formula & symmetry & system & functional & work function [eV] \\
\hline
Th$_{2}$Ir$_{3}$Zn$_{5}$ & Ibam, no. 72 & (101) face & ML-r2SCAN meta-GGA & 3.89 \\
Ca$_{3}$ScTe$_{4}$ & R-3m, no. 166 & (01-18) face & ML-r²SCAN+rVV10 & 2.88 \\
Zr$_{2}$Mg$_{2}$Te & R-3m, no. 166 & (01-18) face & ML-r²SCAN+rVV10 & 3.69 \\
PtZnGe & P4/nmm, no. 129 & (101) face & ML-r2SCAN meta-GGA & 4.53 \\